# Neural-network predictions for possibly hypothetical materials (not simulated directly)

We ran ML-r²SCAN + SOC on NbTa2Cl3O18 [R3m] and found that its band gap Eg including spin-orbit coupling (r2SCAN) is 3.00 eV.
We ran ML-r²SCAN+rVV10 on amorphous yttrium zirconium niobium bismuth oxide (Zr/(Y+Zr+Nb+Bi) = 0.21, Nb/(Y+Zr+Nb+Bi) = 0.2, Bi/(Y+Zr+Nb+Bi) = 0.12) (remark: a learned potential made the glass) and found that its ⟨CN_cation⟩ is 6.30.